Estimated by a model fitted to DFT

## MgB<sub>2</sub>(10-11)/NaI(110)
ML-estimated r2SCAN+rVV10 results
remark: this method failed a lab check: work of separation
work of separation W<sub>sep</sub>: 0.48 J/m^2

## P-3m1 CaCd2P2(10-11) on Fd-3m C(111)
ML-estimated r2SCAN+rVV10 results
work of separation W<sub>sep</sub>: 2.09 J/m^2

## TiO<sub>2</sub>(110) [P4<sub>2</sub>/mnm]/BaHCl(001)
ML-estimated r2SCAN+rVV10 results
work of separation W<sub>sep</sub>: 0.41 J/m^2

## I4/mmm WSi2(001) on Fm-3m HgPo(110)
ML-estimated r2SCAN+rVV10 results
work of separation W<sub>sep</sub>: 1.64 J/m^2

## LaRh<sub>2</sub>(110)/KErTe<sub>2</sub>(10-14)
ML-estimated r2SCAN+rVV10 results
remark: this method failed a lab check: work of separation
work of separation W<sub>sep</sub>: 1.41 J/m^2

## BaMoO<sub>3</sub>(100)/Cu<sub>2</sub>S(101)
ML-estimated r2SCAN+rVV10 results
remark: this method failed a lab check: work of separation
work of separation W<sub>sep</sub>: 1.21 J/m^2

## Pd(001)/Al-terminated V<sub>2</sub>AlC(0001)
ML-estimated r2SCAN+rVV10 results
remark: this method has passed no lab check, and failed one on pairs that react
work of separation W<sub>sep</sub>: 4.9 J/m^2

## HfC(100)/CaHBr(001)
ML-estimated r2SCAN+rVV10 results
remark: this method failed a lab check: work of separation
work of separation W<sub>sep</sub>: 0.27 J/m^2

## TlErS<sub>2</sub>(0001)/HfO<sub>2</sub>(010) [Pbca]
ML-estimated r2SCAN+rVV10 results
work of separation W<sub>sep</sub>: 0.28 J/m^2

## P63/mmc PdTe(0001) on Pnnm Ti2Se(100)
ML-estimated r2SCAN+rVV10 results
work of separation W<sub>sep</sub>: 3.29 J/m^2

## C2/c Cu6Sn5(001) on Pnma MoGe2(101)
ML-estimated r2SCAN+rVV10 results
work of separation W<sub>sep</sub>: 2.37 J/m^2

## FeB(110)/TaNi<sub>2</sub>(112)
ML-estimated r2SCAN+rVV10 results
work of separation W<sub>sep</sub>: 4.44 J/m^2

## GeS(100)/BaSe<sub>3</sub>(100)
ML-estimated r2SCAN+rVV10 results
work of separation W<sub>sep</sub>: 0.37 J/m^2

## Zr(0001)/Ti<sub>2</sub>InN(0001)
ML-estimated r2SCAN+rVV10 results
work of separation W<sub>sep</sub>: 4.01 J/m^2

## P-3m1 CaI2(0001) on R-3m RbLuS2(10-14)
ML-estimated r2SCAN+rVV10 results
work of separation W<sub>sep</sub>: 0.22 J/m^2

## ZrTe<sub>3</sub>(10-1)/TlBiS<sub>2</sub>(0001)
ML-estimated r2SCAN+rVV10 results
remark: this method failed a lab check: work of separation
work of separation W<sub>sep</sub>: 0.31 J/m^2